ML-r²SCAN predicts that La7Al6AgIr [I-4] has a longitudinal sound speed of 3.81 km/s.